AlIn8Ga7Ag16Te32 in C2/c | ML-r2SCAN+rVV10 shifted to the HSE06 gap | refractive index at 589 nm: 3.53
EuICl in Pnma | ML-r2SCAN+rVV10 shifted to the HSE06 gap | refractive index at 589 nm: 2.06
ZnAg6O4 in Pnna | ML-r2SCAN shifted to the HSE06 gap | refractive index at 589 nm: 2.86
Tl2SnClF5 in I4mm | ML-r2SCAN+rVV10 shifted to the HSE06 gap | refractive index at 589 nm: 1.79
(IO2)ClO4 in C2/c | ML-r2SCAN+rVV10 shifted to the HSE06 gap | refractive index at 589 nm: 2.05
GdAl2NiTe2O12 in R-3m | ML-r2SCAN shifted to the HSE06 gap | refractive index at 589 nm: 1.99
LaAsS4 in P21/m | ML-r2SCAN shifted to the HSE06 gap | refractive index at 589 nm: 2.54
MnHfCl6 in C2/c | ML-r2SCAN+U+rVV10 shifted to the HSE06 gap | refractive index at 589 nm: 1.92
CaYCuS3 in Cmcm | ML-r2SCAN shifted to the HSE06 gap | refractive index at 589 nm: 2.59
Rb5DyO4 in Pbca | ML-r2SCAN shifted to the HSE06 gap with spin–orbit coupling | refractive index at 589 nm: 1.77
Cs2CaF4 in I4/mmm | ML-r2SCAN shifted to the HSE06 gap | refractive index at 589 nm: 1.50
RbMg(BF4)Cl2 in P-4m2 | ML-r2SCAN shifted to the HSE06 gap with spin–orbit coupling | refractive index at 589 nm: 1.49